Machine-learning estimates, not calculations

surrogate HSE06 predicts that Be on Sn's site next to S on O's site in rutile SnO2 [P42/mnm] has a complex binding energy (positive = bound) for (Be(Sn)–S(O))⁰ from Be(Sn)²⁻ + S(O)²⁺ of 3.09 eV.
surrogate HSE06 gives Y on Al's site next to interstitial Na in wurtzite AlN [P63mc] a complex binding energy (positive = bound) for (Y(Al)–Na(i))⁺ from Y(Al)⁰ + Na(i)⁺ of 0.19 eV.
ML-HSE06 predicts that an Y–K defect pair (Y(Si)–K(Si)) in beta-Si3N4 has a complex binding energy (positive = bound) for (K(Si)–Y(Si))⁰ from K(Si)⁺ + Y(Si)⁻ of 1.38 eV.
surrogate HSE06 gives an O–Br defect pair (O(i)–Br(O)) in polar orthorhombic HfO2 [#29] a complex binding energy (positive = bound) for neutral defects of 3.21 eV.
surrogate HSE06 gives a Fe–O defect pair (Fe(i)–O(S)) in zincblende ZnS [#216] a complex binding energy (positive = bound) for (O(S)–Fe(i))⁰ from O(S)⁰ + Fe(i)⁰ of 0.33 eV.
estimated HSE06 predicts that a W–S defect pair (W(Al)–S(O)) in rhombohedral LaAlO3 has a complex binding energy (positive = bound) for Fermi level at the conduction band minimum of 0.59 eV.
ML-estimated HSE06 gives a vacancy–Ga defect pair (V(In)–Ga(In)) in bixbyite In2O3 [#206] a complex binding energy (positive = bound) for (Ga(In)–V(In))⁺ from Ga(In)⁰ + V(In)⁺ of 0.46 eV.
ML-predicted HSE06 gives a S–Li defect pair (S(O)–Li(Al)) in corundum (Al2O3) a complex binding energy (positive = bound) for neutral defects of 3.37 eV.
ML-HSE06 predicts that a Ti–Cu defect pair (Ti(Hf)–Cu(Zr)) in ordered Hf0.5Zr0.5O2 [#7] (chemically ordered alloy) has a complex binding energy (positive = bound) for Fermi level at the conduction band minimum of -0.64 eV.
ML-HSE06 gives a Zr–Be defect pair (Zr(Ga)–Be(Ga)) in zincblende GaAs [#216] a complex binding energy (positive = bound) for (Be(Ga)–Zr(Ga))⁰ from Be(Ga)⁻ + Zr(Ga)⁺ of 0.31 eV.
surrogate HSE06 predicts that a C–vacancy defect pair (C(i)–V(O)) in α-quartz SiO2 [#154] has a complex binding energy (positive = bound) for (V(O)–C(i))⁺ from V(O)⁰ + C(i)⁺ of 2.08 eV.
ML-estimated HSE06 gives N on C's site next to interstitial K in 3C-SiC [F-43m] a complex binding energy (positive = bound) for (N(C)–K(i))²⁺ from N(C)⁺ + K(i)⁺ of -0.51 eV.